Output of a DFT surrogate for materials that may not exist (not calculations):

Calculations on the Sr3MgGe5O14 (01-11) surface [P321, No. 150] (from the bulk band edges) with ML-HSE06 yield an E_vac − E_VBM of 8.01 eV.

Calculations on Ba5Ge8O21 [C2/c, No. 15] with ML-PBE0 yield an estimated band gap Eg of 5.73 eV.